Surrogate-model predictions

[surrogate r2SCAN+rVV10] Mg(0001) on ThO2(110) (fluorite structure) (remark: this method failed a lab check: a work of adhesion's change between two substrates): interfacial work of separation = 0.82 J/m^2
[surrogate r2SCAN+rVV10] HfN(100) [Fm-3m]/BN(0001) [P6_3/mmc] stack (remark: this method failed a lab check: work of separation): interfacial work of separation = 0.46 J/m^2